1. trigonal Li2 N2 Zr1 (P-3m1, no. 164): ML-r²SCAN+rVV10 formation energy from the elements -1.36 eV atom⁻¹
2. rhombohedral Ca2 O5 Y2 (R-3m, no. 166), pair of Y_O and O_Y antisite defects, charge: 0: ML-DFT-r2SCAN antisite pair formation energy (nearby sites) 9.59 eV
3. hexagonal Pt1 Sn1 Y1 (P-62m, no. 189): ML-PBEsol + SOC room-temperature resistivity 31.6 μΩ-cm
4. Ba2TiO4 (P21/c), Cl on O's site: ML-r²SCAN with HSE06 band edges (remark: further charges may be stable) trap level E_t − E_v (0/+1) 4.34 eV
5. cubic Cu3 Ta1 Te4 (P-43m, no. 215), (100) surface plane, from the bulk band edges: ML-DFT-HSE06 IP 4.76 eV
6. Sr2AuP (R3m), (0001) surface, from the bulk band edges: ML-DFT-r2SCAN IP 3.69 eV
7. triclinic Fe34 Ga1 Ir1 O41 (P-1, no. 2): ML-r²SCAN+U electron effective mass m* 6.7 m0
8. a-Si17Te5Se78: ML-r²SCAN+D3 (remark: a learned potential made the glass) estimated electronic band gap ignoring tail states 1.75 eV
9. monoclinic Ag2 Ni1 O6 Pu1 (P21/c, no. 14): ML-r²SCAN+U hole effective mass m_h* 3.06 m0
10. amorphous 63.9Al2O3·23ZrO2·13.1SiO2: ML-r²SCAN with HSE06's shift (remark: a learned potential made the glass; this method failed a lab check) estimated Tauc optical gap 5.66 eV
11. NaCl(110)–Zn(0001) interface: ML-r²SCAN+rVV10 with HSE06 band edges n-type barrier height 2.83 eV
12. monoclinic Ca1 O6 V2 (C2/m, no. 12), Fe on the vanadium site (Fe_V): ML-r²SCAN with HSE06 band edges (remark: further charges may be stable) trap level E_t − E_v (0/+1) 1.36 eV
13. monoclinic Nb4 W3 (Cm, no. 8): ML-r²SCAN, quasi-harmonic to first order r²SCAN orientation-averaged coefficient of linear thermal expansion at 300 K 5.8 10⁻⁶/K
14. β-In0.5Ga1.5O3/β-Al1.5In0.5O3 heterojunction grown on β-Al1.5Ga0.5O3(010): an ML model of a dielectric-dependent hybrid + SOC (remark: this method failed a lab check) band offset VBM(first layer) − VBM(second layer) 0.32 eV
15. orthorhombic Al2 Mg1 Te4 (Amm2, no. 38): ML-r²SCAN+rVV10 (remark: without LO-TO splitting) maximum zone-center phonon frequency (no LO-TO splitting) 384 cm⁻¹
16. Fm-3m LiBr(100) on Pnma MoGe2(001): ML-r²SCAN+rVV10 (remark: this method failed a lab check) work of separation per unit area 0.59 J m⁻²
17. LaGaO3 (Pnma), Sc on Ga's site, in the growth that favours it most: ML-r²SCAN with HSE06 band edges (remark: further charges may be stable) defect formation energy E^f for a mid-gap Fermi level 0.21 eV
18. cubic Bi1 Ni1 Y1 (F-43m, no. 216): ML-DFT-HSE06 electronic dielectric constant 17.7
19. Ba3AsFeTi3O12 (R3m): ML-PBEsol+U static relative permittivity 41.6
20. rhombohedral Sb2 Se3 (R-3m, no. 166), neutral Sb vacancy (V_Sb), antimony-rich environment: ML-DFT-r2SCAN E_f 0.92 eV
21. amorphous As41Ge20O26Te13: ML-DFT-HSE06 (remark: a learned potential made the glass) estimated electronic band gap ignoring tail states 1.91 eV
22. ScIn2Se4 (R-3m): ML-r²SCAN+rVV10, quasi-harmonic to first order r²SCAN orientation-averaged coefficient of linear thermal expansion at 300 K 14.4 10⁻⁶/K
23. MgZrPtAl (P-3), (11-21) surface: ML-DFT-r2SCAN work function Φ 3.95 eV
24. triclinic K1 O8 Re2 Tl1 (P-1, no. 2): ML-DFT-HSE06 electronic dielectric constant 3.03
25. tetragonal Ag1 Cd1 P1 Se4 (I-4, no. 82), (100) surface plane: ML-r²SCAN+rVV10 IP 5.83 eV
26. monoclinic Al6 Gd1 H24 Na3 (P21/c, no. 14): ML-DFT-r2SCAN (remark: without LO-TO splitting) maximum zone-center phonon frequency (no LO-TO splitting) 2019 cm⁻¹
27. orthorhombic Al5 Ta3 (Cmmm, no. 65): ML-r²SCAN+rVV10 bulk modulus 155 GPa
28. tetragonal Mg1 Rh9 Tc2 (P4/mmm, no. 123), (001) surface plane: ML-RPBE hydrogen adsorption energy calculated with the RPBE functional -0.46 eV
29. orthorhombic Fe3 In2 V1 (Cmmm, no. 65): ML-DFT-r2SCAN estimated electronic band gap 0.00 eV
30. LaScO3(010)–CuZn(110) interface: ML-r²SCAN+rVV10 with HSE06 band edges n-type barrier height 3.01 eV
31. monoclinic Ca3 N1 Sr1 (P21/c, no. 14): ML-r²SCAN+rVV10 shear modulus G 12.7 GPa
32. trigonal Ba1 Cu2 Ge1 S4 (P3121, no. 152): ML-DFT-r2SCAN (remark: without LO-TO splitting) maximum zone-center phonon frequency (no LO-TO splitting) 393 cm⁻¹